Values estimated by a neural network for real and hypothetical materials.

At the ML-r2SCAN+rVV10 level, melt-quenched amorphous SiBZrOx (Si:B:Zr = 70:19:11) (remark: a learned potential made the glass) shows a formation energy of -3.0 eV/atom.
According to ML-r2SCAN+rVV10, amorphous Sn40Sb28Si17Ge15 oxide (remark: a learned potential made the glass) has a formation energy of -1.8 eV/atom.
At the ML-r2SCAN+rVV10 level, melt-quenched amorphous TaWOx (Ta:W = 62:38) (remark: a learned potential made the glass) shows a formation energy of -2.7 eV/atom.
According to ML-r2SCAN, amorphous W31Fe42B22Ta5 (remark: a learned potential made the glass) has a formation energy of 0.1 eV/atom.
At the ML-r2SCAN+rVV10 level, melt-quenched amorphous Zn-In-Sn-O (cation ratio Zn:In:Sn = 47:41:12) (remark: a learned potential made the glass) shows a formation energy of -1.7 eV/atom.
At the ML-r2SCAN+rVV10 level, amorphous Ti60Hf35Ta5 oxide (remark: a learned potential made the glass) shows a formation energy of -3.4 eV/atom.
At the ML-r2SCAN+rVV10 level, amorphous Ti78Al22 oxide (remark: a learned potential made the glass) shows a formation energy of -3.3 eV/atom.
At the ML-r2SCAN+rVV10 level, melt-quenched amorphous aluminum lanthanum oxide (La/(Al+La) = 0.29) (remark: a learned potential made the glass) shows a formation energy of -3.4 eV/atom.
At the ML-r2SCAN+rVV10 level, melt-quenched amorphous ZnGeSnOx (Zn:Ge:Sn = 45:36:19) (remark: a learned potential made the glass) shows a formation energy of -1.7 eV/atom.
According to ML-r2SCAN+rVV10, melt-quenched amorphous Al–C–N (38 at.% Al, 26 at.% C and 36 at.% N, density 2.584 g/cm³) (remark: a learned potential made the glass) has a formation energy of -0.9 eV/atom.
According to ML-r2SCAN+rVV10, melt-quenched amorphous Sn–As–Te–S (6 at.% Sn, 63 at.% As, 26 at.% Te and 5 at.% S) (remark: a learned potential made the glass) has a formation energy of 0.1 eV/atom.
According to ML-r2SCAN+rVV10, melt-quenched amorphous La–C–H (46 at.% La, 46 at.% C and 8 at.% H, density 2.535 g/cm³) (remark: a learned potential made the glass) has a formation energy of -0.1 eV/atom.